Machine-learning estimates, not calculations

At the ML-r2SCAN+rVV10 level, Bi4Se3 (0001) deposited on WS2 (0001) (remark: this method failed a lab check: work of separation) shows a work of separation W_sep of 0.3 J/m2. According to ML-r2SCAN+rVV10, Mo (110) deposited on CaI2 (0001) (remark: this method failed a lab check: work of separation) has a work of separation W_sep of 0.3 J/m2. According to ML-r2SCAN+rVV10, TaN (10-10) [P-62m] deposited on ZrTe (10-11) has a work of separation W_sep of 4.3 J/m2. At the ML-r2SCAN+rVV10 level, I4/mcm Cr5B3(001) on I-4 Cu2ZnSnS4(001) (remark: this method failed a lab check: work of separation) shows a work of separation W_sep of 3.8 J/m2. At the ML-r2SCAN+rVV10 level, MoP (10-11) deposited on YGe (010) shows a work of separation W_sep of 3.2 J/m2. At the ML-r2SCAN+rVV10 level, LiZn (111) deposited on Ar (100) (remark: this method failed a lab check: work of separation) shows a work of separation W_sep of 0.1 J/m2. At the ML-r2SCAN+rVV10 level, ZnP2 (001) deposited on KH (100) shows a work of separation W_sep of 0.6 J/m2. At the ML-r2SCAN+rVV10 level, Fd-3m Si(110) on Pm-3m CsPbCl3(100) shows a work of separation W_sep of 0.8 J/m2. According to ML-r2SCAN+rVV10, Cr3Si (110) deposited on IrSb3 (110) (remark: this method failed a lab check: work of separation) has a work of separation W_sep of 4.1 J/m2. At the ML-r2SCAN+rVV10 level, the SiO2 (001) (α-cristobalite structure)/Ni (111) interface (remark: this method failed a lab check: a work of adhesion's change between two substrates) shows a work of separation W_sep of 1.9 J/m2. According to ML-r2SCAN+rVV10, Na3OCl (100) deposited on AgAlSe2 (101) has a work of separation W_sep of 1.1 J/m2. According to ML-r2SCAN+rVV10, Os (10-10) deposited on Ba4Sb2O (001) (remark: this method failed a lab check: work of separation) has a work of separation W_sep of 1.6 J/m2. According to ML-r2SCAN+rVV10, LaZn (110) deposited on GdAlO3 (001) (remark: this method failed a lab check: work of separation) has a work of separation W_sep of 1.5 J/m2. At the ML-r2SCAN+rVV10 level, Pm-3m ScAl3(100) on P4/mmm BaNb7O9(001) shows a work of separation W_sep of 2.1 J/m2. According to ML-r2SCAN+rVV10, the Si2N2O (010) (sinoite type)/Y (0001) interface (remark: this method failed its lab check) has a work of separation W_sep of 2.9 J/m2. At the ML-r2SCAN+rVV10 level, Pm-3m CsPbF3(100) on Pnnm FeSe2(001) shows a work of separation W_sep of 0.4 J/m2. According to ML-r2SCAN+rVV10, Ti3SiC2 (0001) deposited on CoSn2 (100) has a work of separation W_sep of 3.1 J/m2. According to ML-r2SCAN+rVV10, V2AlC (0001) deposited on CuInTe2 (110) (remark: this method failed a lab check: work of separation) has a work of separation W_sep of 2.5 J/m2. At the ML-r2SCAN+rVV10 level, Cu3Al (100) deposited on V2C (010) shows a work of separation W_sep of 3.7 J/m2. At the ML-r2SCAN+rVV10 level, SrPd2 (111) deposited on HgF2 (100) (remark: this method failed a lab check: work of separation) shows a work of separation W_sep of 3 J/m2. According to ML-r2SCAN+rVV10, the BaO-terminated BaSnO3 (001) (cubic perovskite type)/Sr (111) interface (remark: this method failed a lab check: a work of adhesion's change between two substrates) has a work of separation W_sep of 0.8 J/m2. At the ML-r2SCAN+rVV10 level, ZnTe (100) deposited on rhombohedral LaAlO3 (01-12) shows a work of separation W_sep of 0.9 J/m2. At the ML-r2SCAN+rVV10 level, Ru (10-10) deposited on MgF2 (100) (remark: this method failed a lab check: work of separation) shows a work of separation W_sep of 0.5 J/m2. According to ML-r2SCAN+rVV10, Nb6C5 (021) deposited on TaB (010) has a work of separation W_sep of 4.2 J/m2. According to ML-r2SCAN+rVV10, TaC (100) deposited on V3Sb (100) has a work of separation W_sep of 2.9 J/m2. At the ML-r2SCAN+rVV10 level, CoB (110) deposited on Au (111) shows a work of separation W_sep of 2.6 J/m2. According to ML-r2SCAN+rVV10, Ta6S (001) deposited on Ta2B (211) has a work of separation W_sep of 4.6 J/m2. At the ML-r2SCAN+rVV10 level, SrSi6N8 (010) deposited on cubic HfO2 (111) shows a work of separation W_sep of 2.4 J/m2. At the ML-r2SCAN+rVV10 level, Pd4Se (110) deposited on TiSi2 (111) [Fddd] shows a work of separation W_sep of 3.8 J/m2. At the ML-r2SCAN+rVV10 level, NbGe2 (10-10) deposited on tetragonal BaTiO3 (100) (remark: this method failed a lab check: work of separation) shows a work of separation W_sep of 1.9 J/m2. At the ML-r2SCAN+rVV10 level, Pm-3m AuZn(110) on P4/mmm Sr2Nb5O9(001) shows a work of separation W_sep of 1.4 J/m2. According to ML-r2SCAN+rVV10, ZrNi3 (10-11) deposited on Cr (110) has a work of separation W_sep of 4.6 J/m2.